Estimates, from a fitted model

Columns: ML-estimated energy gap [eV]; ML-estimated enthalpy of formation [eV/atom]; ML-estimated melting point [K]
Li₃SiGa₃Se₈: 3.0 -1.0 1090
Mg₀.₈₈Hg₀.₁₂Te: 2.3 -0.9 1288
Cu₄.₉₄Na₀.₀₆Sn₂Te₇ (space group C2): 0.41 -0.19 906
TaAg3C2S2: 2.0 -0.11 1123
Cu₂CsTeS₆: 1.8 -0.38 798
VCuHO4: 2.3 -1.7 993
NaFe(SeO3)2: 2.6 -1.3 920
Rb₂Ga₂Ge₀.₉₈Sn₀.₀₂S₆: 3.2 -1.1 1050
Ba2B0.75Na0.25SbSe5 (space group P21): 1.8 -1.2 1116
Mg₃B₅₀P₈: 3.0 -0.35 2357
AuAgCs₂Br₆: 1.4 -1.0 754
InBaGeH: 0.45 -0.50 939
Ga₃SiAg₃S₈: 2.9 -0.70 1165
Zn₀.₅Ge₀.₉₂Si₀.₀₈Pb₁.₇₅S₄: 2.1 -0.56 1066
Er₂Te₄SO₁₃.₉Se₀.₁: 4.0 -1.9 1130
KSbTe2: 0.50 -0.56 913